amorphous La72N28 by ML-r²SCAN (remark: a learned potential made the glass; the modulus is about 15% above a fully relaxed glass's) -> Young's modulus E 37 GPa
amorphous 46.5ZrO2·37.2SiO2·16.3Ta2O5 by ML-r²SCAN+rVV10 (remark: a learned potential made the glass) -> Young's modulus E 91 GPa
amorphous Zr80Sr14W6 by ML-r²SCAN (remark: a learned potential made the glass; the modulus is about 15% above a fully relaxed glass's) -> Young's modulus E 47 GPa
amorphous W26Ni40P21B13 by ML-r²SCAN (remark: a learned potential made the glass; the modulus is about 15% above a fully relaxed glass's) -> Young's modulus E 170 GPa
amorphous Si70Ni30 oxynitride with 33% N by ML-r²SCAN+rVV10 (remark: a learned potential made the glass) -> Young's modulus E 116 GPa
amorphous 60.9SnO2·24.2Bi2O3·14.9ZnO by ML-r²SCAN+rVV10 (remark: a learned potential made the glass) -> Young's modulus E 80 GPa
amorphous Zn84Pb16 oxide by ML-r²SCAN+rVV10 (remark: a learned potential made the glass) -> Young's modulus E 65 GPa
amorphous 77Nb2O5·23Bi2O3 by ML-r²SCAN+rVV10 (remark: a learned potential made the glass) -> Young's modulus E 62 GPa
amorphous 44.7Al2O3·37.4HfO2·13La2O3·4.9Nb2O5 by ML-r²SCAN+rVV10 (remark: a learned potential made the glass) -> Young's modulus E 126 GPa
amorphous 29Ga2O3·27.1ZnO·24.5MgO·19.4SnO2 by ML-r²SCAN+rVV10 (remark: a learned potential made the glass) -> Young's modulus E 115 GPa
amorphous 68.2Nb2O5·18.7B2O3·13.1SiO2 by ML-r²SCAN+rVV10 (remark: a learned potential made the glass) -> Young's modulus E 60 GPa
amorphous Mo59Ir41 by ML-r²SCAN (remark: a learned potential made the glass; the modulus is about 15% above a fully relaxed glass's) -> Young's modulus E 197 GPa
amorphous In68Y25Mg7 oxynitride with 55% N by ML-r²SCAN+rVV10 (remark: a learned potential made the glass) -> Young's modulus E 102 GPa
amorphous Fe68P23Co9 by ML-r²SCAN (remark: a learned potential made the glass; the modulus is about 15% above a fully relaxed glass's) -> Young's modulus E 152 GPa
amorphous Al49Ni42B9 oxynitride with 40% N by ML-r²SCAN+rVV10 (remark: a learned potential made the glass) -> Young's modulus E 140 GPa
amorphous B9C85N6 (ρ = 3.057 g/cm³) by ML-r²SCAN+rVV10 (remark: a learned potential made the glass) -> Young's modulus E 657 GPa